Estimates for ideal, clean interfaces

ML-predicted r²SCAN+rVV10 gives TiAl3(001) (I4/mmm) with an Au(110) (Fm-3m) overlayer a work of separation of 3.21 J/m².
ML-predicted r²SCAN+rVV10 gives the Ni(111)–B-terminated TiB2(0001) interface (remark: this method has passed no lab check, and failed one on pairs that react) a work of separation of 5.3 J/m².
ML-predicted r²SCAN+rVV10 predicts that CuAlSe2(110) (I-42d) with a Gd3NbO7(100) (Cmcm) overlayer has a work of separation of 1.19 J/m².
ML-predicted r²SCAN+rVV10 gives LaNbO4(110) (C2/c) with an Al(111) (Fm-3m) overlayer (remark: this method failed a lab check: work of separation) a work of separation of 0.83 J/m².
ML-predicted r²SCAN+rVV10 gives LaMg2(100) (Fd-3m) with a Pd3Sn(100) (Pm-3m) overlayer a work of separation of 3.36 J/m².
ML-predicted r²SCAN+rVV10 predicts that R-3 ZnSnF6(11-20) on C2/c SnNb2O6(001) has a work of separation of 0.82 J/m².
ML-predicted r²SCAN+rVV10 predicts that Ba2ZnBi2(010) (Ibam) with a BiCuS2(001) (Pnma) overlayer has a work of separation of 0.69 J/m².
ML-predicted r²SCAN+rVV10 gives P4/mmm TiAl(101) on I41/amd Zr9S2(101) a work of separation of 3.06 J/m².
ML-predicted r²SCAN+rVV10 predicts that MnPt(001) (P4/mmm) with a SrPd5(10-10) (P6/mmm) overlayer has a work of separation of 4 J/m².
ML-predicted r²SCAN+rVV10 predicts that Gd2BiO2(103) (I4/mmm) with a W(110) (Im-3m) overlayer has a work of separation of 2.61 J/m².
ML-predicted r²SCAN+rVV10 gives CaCd2As2(10-11) (P-3m1) with a MgBe2N2(10-11) (P-3m1) overlayer a work of separation of 0.4 J/m².
ML-predicted r²SCAN+rVV10 gives Fm-3m InTe(110) on Fm-3m Cs2GeF6(110) (remark: this method failed a lab check: work of separation) a work of separation of 0.3 J/m².
ML-predicted r²SCAN+rVV10 gives V2GaC(10-10) (P6_3/mmc) with a TaB2(10-11) (P6/mmm) overlayer a work of separation of 1.78 J/m².
ML-predicted r²SCAN+rVV10 gives the Li(110)–Sc2O3(110) interface (remark: this method failed a lab check: a work of adhesion's change between two substrates) a work of separation of 1.22 J/m².
ML-predicted r²SCAN+rVV10 predicts that WN(0001) (P-6m2) with an Y3Ge5(001) (Fdd2) overlayer has a work of separation of 3.76 J/m².
ML-predicted r²SCAN+rVV10 gives Nb5N6(10-12) (P6_3/mcm) with a TaN(11-20) (P-6m2) overlayer a work of separation of 2.76 J/m².
ML-predicted r²SCAN+rVV10 gives YSi2(11-20) (P6/mmm) with an YAg(110) (Pm-3m) overlayer a work of separation of 2.01 J/m².
ML-predicted r²SCAN+rVV10 gives Zr3Si(100) (P4_2/n) with a Pd(100) (Fm-3m) overlayer a work of separation of 4.77 J/m².
ML-predicted r²SCAN+rVV10 predicts that LaSeF(10-10) (P6_3/mmc) with a Ba2SnO4(001) (I4/mmm) overlayer has a work of separation of 0.81 J/m².
ML-predicted r²SCAN+rVV10 predicts that BaZrO3(110) (Pm-3m) with a Re(10-10) (P6_3/mmc) overlayer (remark: this method failed a lab check: work of separation) has a work of separation of 1.7 J/m².
ML-predicted r²SCAN+rVV10 predicts that Ag2BaSnS4(001) (I222) with a CuI(110) (F-43m) overlayer has a work of separation of 0.31 J/m².
ML-predicted r²SCAN+rVV10 gives Sr2Ta2O7(010) (Cmcm) with a CuS2(110) (Pa-3) overlayer (remark: this method failed a lab check: work of separation) a work of separation of 0.44 J/m².
ML-predicted r²SCAN+rVV10 predicts that NbN(100) (Fm-3m) with a HfC(100) (Fm-3m) overlayer has a work of separation of 4.02 J/m².
ML-predicted r²SCAN+rVV10 predicts that Ba2PCl(01-12) (R-3m) with a CoGa(110) (Pm-3m) overlayer (remark: this method failed a lab check: work of separation) has a work of separation of 0.63 J/m².
ML-predicted r²SCAN+rVV10 predicts that BaMgF4(010) (Cmc2_1) with a BiInO3(010) (Pna2_1) overlayer has a work of separation of 0.73 J/m².
ML-predicted r²SCAN+rVV10 predicts that CoPt(001) (P4/mmm) with a PaN(111) (Fm-3m) overlayer has a work of separation of 6.08 J/m².
ML-predicted r²SCAN+rVV10 gives SrO(100) (Fm-3m) with an Ir3Si(001) (I4/mcm) overlayer (remark: this method failed a lab check: work of separation) a work of separation of 1.25 J/m².
ML-predicted r²SCAN+rVV10 predicts that Cu3Ge(100) (Pmmn) with a Sn(110) (I4_1/amd) overlayer has a work of separation of 1.67 J/m².
ML-predicted r²SCAN+rVV10 gives NbAu2(10-10) (P6/mmm) with a TaO2(110) (P4_2/mnm) overlayer a work of separation of 3.08 J/m².
ML-predicted r²SCAN+rVV10 predicts that Pd7Se2(001) (P2_1/c) with a ScGe(010) (Cmcm) overlayer has a work of separation of 3.11 J/m².
ML-predicted r²SCAN+rVV10 predicts that RuTe2(111) (Pa-3) with an Al4C3(0001) (R-3m) overlayer has a work of separation of 0.57 J/m².
ML-predicted r²SCAN+rVV10 gives Al(111) on RuB2(210) (ruthenium diboride structure) (remark: this method has passed no lab check, and failed one on pairs that react) a work of separation of 2.74 J/m².